Approximate values from a learned model for known or invented materials (not first-principles results):

[ML-r2SCAN] InPO4 (I-4): m*_DOS (electrons) = 0.53 m_0
[ML-r²SCAN + SOC] Sr2LaTaO6 (C2/m): CB spin splitting = 0.0 meV
[ML-r2SCAN] Hf2IrRhCu2Al2 (P-4m2): reflectivity (650 nm) = 49.0 %
[ML-r2SCAN] Au4P3Se4 (P-1): predicted minimum direct energy gap = 1.24 eV
[ML-r2SCAN] SrMgLaCrO6 (Pc): vibrational Helmholtz energy A_vib at 100 K = 60.6 meV atom⁻¹
[ML-r2SCAN] SnHfO4 (I41md), at 300 K: median speed of heat-carrying phonons = 3.24 km/s
[ML-r2SCAN] Pd3Au2B (Pm-3m): reflectivity (650 nm) = 60.4 %
[ML-r2SCAN] LuPd2In (Fm-3m): widest phononic band gap = 3 cm-1
[ML-r2SCAN] SmCo2As2 (P4/nmm): elastic constant C11 = 228 GPa
[ML-r²SCAN+rVV10] YN(100) with a LiBr(100) overlayer: shortest interatomic distance across the interface = 2.09 Å
[ML-HSE06] Cs2LaInBr6 (P21/c): predicted minimum direct energy gap = 3.82 eV
[ML-r2SCAN] CaSc2Ni9 (R-3m): small-sphere absorption in water over the 400–700 nm range = 16.6 μm²/μm³
[ML-r2SCAN] MgIn4Au5 (P4/mmm): elastic constant C13 = 82 GPa
[ML-r2SCAN] Eu2Te4O11 (C2/c): predicted minimum direct energy gap = 0.40 eV
[ML-r2SCAN] Ti3Co2Mn3 (P-62m): elastic constant C44 = 72.8 GPa
[ML-r²SCAN+rVV10] K2BaPuTe4 (P2/m): energy difference from the first conduction band to the next with the same spin = 0.01 eV